# Output of a DFT surrogate for real and hypothetical materials

| crystal | symmetry | system | functional | remark | result |
|---|---|---|---|---|---|
| TiRe(110) covered by CuS(0001) | - | - | ML-r2SCAN+rVV10 | this method failed a lab check | work of separation per unit area 3.67 J/m^2 |
| BaSi (barium monosilicide) | Cmcm, orthorhombic | (001) surface | ML-r²SCAN | - | work function 2.38 eV |
| MgIn₂S₄(100) covered by ZnGeN₂(010) | - | - | ML-r2SCAN+rVV10 | this method failed a lab check | work of separation per unit area 1.21 J/m^2 |
| amorphous Ge38Se51S11 | - | - | ML-r²SCAN | a learned potential made the glass | DC dielectric constant 10.6 |
| BaAs₅(112̄0) surface | P6/mmm, hexagonal | - | ML-r²SCAN | - | surface formation energy 0.26 J/m^2 |
| SnK₂CsTe₃ | P2₁/c, monoclinic | - | ML-r2SCAN+rVV10 | - | estimated bandgap energy 1.57 eV |
| 2L-Hg₃AsSe₄Br | - | - | ML-r2SCAN+rVV10 | this method failed a lab check | separation energy per unit area 0.335 J/m^2 |
| film of YIr₂(100) on Sb₂Se₃(100) | - | - | ML-r2SCAN+rVV10 with HSE06 band edges | this method failed a lab check | n-type barrier height 0.64 eV |
| Zr2Ni2AsP | Pm | - | ML-r²SCAN | - | intraband plasma frequency 1.46 eV |
| PbTiO3/PbHfO3 on PbSnO3(001) | - | - | an ML model of a dielectric-dependent hybrid+SOC | this method failed a lab check | conduction-band offset (PbHfO₃ minus PbTiO₃) 0.94 eV |
| ReNdCs₂N₄(210) surface | Pmn2₁, orthorhombic | - | ML-r²SCAN | - | surface formation energy 0.50 J/m^2 |
| Y2MoN3 | Pnma | - | ML-r²SCAN | - | shear modulus μ 123 GPa |
| Tb6PtBr10 | Fmmm | - | ML-r2SCAN+rVV10 | - | electron effective mass m* 1.08 m_0 |
| Dy₄LiNaC₄I₆N₈ | P2, monoclinic | - | ML-r²SCAN | - | ε(0) 9.5 |
| Pd₅Te₃ | R3, rhombohedral | Te–Pd antisite pair, charge: 0 | ML-r²SCAN | - | defect formation energy E_form of a closely spaced antisite pair 2.10 eV |
| amorphous zinc gallium germanium boron oxide (Zn₀.₅₃Ga₀.₂₂Ge₀.₁₈B₀.₀₇O₁.₃₂₅) | - | - | ML-r2SCAN+rVV10 | a learned potential made the glass | formation energy E_f -1.79 eV per atom |
| BaTiO₃/BiAl₀.₂₅Y₀.₇₅O₃ interface grown on SrTiO₃(001) | - | - | an ML model of a dielectric-dependent hybrid+SOC | this method failed a lab check | valence-band offset (BaTiO₃ minus BiAl₀.₂₅Y₀.₇₅O₃) -0.90 eV |
| As₂Se₂S | C2/m, monoclinic | - | ML-r²SCAN | without LO-TO splitting | highest optical phonon frequency at Γ 339 cm⁻¹ |
| amorphous niobium yttrium tungsten oxide (Nb₀.₆₇Y₀.₂₂W₀.₁₁O₂.₃₃₅) | - | - | ML-r2SCAN+rVV10 | a learned potential made the glass | Young's modulus E 67 GPa |
| RbNaBe4Ag2F12 | C2/c | - | ML-r²SCAN | - | electron effective mass m* 0.71 m_0 |
| amorphous Al₄₃.₂Sr₂.₈O₂₇N₂₇ | - | - | ML-r2SCAN+rVV10 | a learned potential made the glass | formation energy E_f -2.23 eV per atom |
| K(110) bonded to B-type pentoxide-type Ta₂O₅(100) | - | - | ML-r2SCAN+rVV10 | this method failed a lab check | interface separation energy 0.80 J/m^2 |
| V₂TaC₂(113̄) surface | C2/m, monoclinic | - | ML-r²SCAN | - | work function 4.08 eV |
| CuAlN4 | P-42c | - | ML-HSE | - | ion-clamped dielectric constant 4.47 |